Fm-3m Cu(111)/P3121 Te(10-10) stack by ML-r2SCAN+rVV10 (remark: this method failed a lab check) -> W_sep 1.41 J/m²
Na2InBSe4 (I-4), B and In on each other's sites, charge: 0 by ML-DFT-r2SCAN -> formation energy of a close antisite pair 0.93 eV
Cu4Fe4O11 (Cmmm), neutral Cu vacancy (V_Cu), copper-rich environment by ML-r2SCAN+U -> formation energy 2.69 eV
Ca3Ag4In7(20-1) slab (C2/m) by ML-DFT-r2SCAN -> electron work function 3.81 eV
Lu17Al6WO36 (P1) by ML-DFT-r2SCAN -> conduction-band effective mass 0.62 m0
AuCu on Ge(001) by ML-DFT-r2SCAN -> interfacial energy σ 0.71 J/m²
InAs/InAs0.0625P0.9375 heterostructure grown on Al0.625Ga0.375Sb(001) by ML-HSE06 + SOC (remark: this method failed a lab check) -> conduction band step from the first layer to the second layer 0.44 eV
Rb2LiAl2In4As7 (P-4) by ML-DFT-r2SCAN -> clamped-ion permittivity ε∞ computed with the r2SCAN functional 9.1
Ca3Zn3Te2O12 (Ia-3d), Li on Zn's site by ML-DFT-HSE06 (remark: further charges may be stable) -> acceptor level (0/-) above Ev 0.71 eV
80.2Y2O3·19.8TiO2 glass by ML-r2SCAN with HSE06's shift (remark: a learned potential made the glass; this method failed a lab check) -> estimated Tauc-plot optical bandgap 4.62 eV
Zn0.875Cd0.125S0.625Te0.375/In0.0625Ga0.9375As0.4375P0.5625 on InP(001) by ML-HSE06 + SOC (remark: this method failed a lab check) -> conduction band step from the first layer to the second layer -0.17 eV
fcc Al, single manganese impurity atom by ML-DFT-r2SCAN -> enthalpy of dissolution of the solute from its elemental form -0.61 eV